## glassy La₄₀P₁₇Si₄Te₃₉
ML-r2SCAN+rVV10 results
remark: a learned potential made the glass
formation energy: -1.30 eV per atom

## Si₁₋ₓGeₓ (x = 0.71875)/Si₁₋ₓGeₓ (x = 0.6875) heterojunction on Si₀.₃₇₅Ge₀.₆₂₅(001)
ML-HSE06+SOC results
remark: this method failed a lab check
barrier height for electrons going from Si₀.₂₈₁₂₅Ge₀.₇₁₈₇₅ to Si₀.₃₁₂₅Ge₀.₆₈₇₅: -0.02 eV

## CuBeGaSe₃ (Cm)
ML-r2SCAN and r2SCAN+rVV10 results
high-frequency dielectric constant ε∞: 7.63

## CdGaO(BO₃) (Ccc2)
ML-r2SCAN results
effective mass of a hole (m*h): 6.5 mₑ